Estimates, from a fitted model

For each compound: ML-estimated band-gap energy [electron volts]; ML-estimated coefficient of thermal conductivity [W m⁻¹ K⁻¹]; ML-estimated characteristic Debye temperature [kelvins]; ML-estimated heat of formation [eV/atom]
LaBi0.97Ta0.03SSeO: 0.48, 1.18, 220, -1.88
Zn2BaO3: 3.78, 2.70, 380, -2.22
Sr6Cd3Te3Pt2O22: 2.64, 1.41, 360, -2.01
Eu0.97Er0.03HI: 2.19, 1.56, 180, -1.36
GaAgSTe: 1.88, 0.90, 200, -0.46
GaSrO2: 3.41, 4.06, 360, -2.61
Ge0.3Pb0.9Se0.7S0.1: 0.59, 0.51, 150, -0.35
GaHg2AgS4: 1.38, 0.63, 190, -0.41
Ba6Al2GeSe11: 2.29, 0.68, 200, -1.78
Al0.832In0.168As0.17P0.83: 2.22, 12.0, 430, -0.68
MoLaN3: 1.08, 7.6, 430, -1.05
Ag0.94Cu0.06ScP2S6: 1.98, 2.10, 240, -0.81
Pt0.8Ni0.2O: 1.09, 14.0, 290, -0.62
Tl2Co3O4: 1.74, 3.01, 230, -1.02
Li2ZnSiO4 (Pc): 6.13, 6.2, 600, -2.63
Zn0.89Al0.11O: 3.51, 12.1, 450, -2.00
Ba0.02Zn0.98O: 3.22, 20.7, 420, -1.82
TiCuO3: 2.52, 4.08, 450, -2.30
C5H13O7N0.85Br0.15: 5.38, 2.00, 320, -0.66
Sn0.75Ge0.25Se2 (P-3m1, No. 164): 1.42, 1.80, 180, -0.40
Li0.6Tl0.4ErTe2: 1.29, 0.83, 170, -1.31
Ho3Mg0.5SiS6.65Te0.35 (P6_3, No. 173): 2.50, 0.90, 290, -1.84
CsYb0.9Ba0.1I4: 2.53, 0.52, 97, -1.66
Tb4ZrS4O4: 2.09, 1.77, 350, -3.14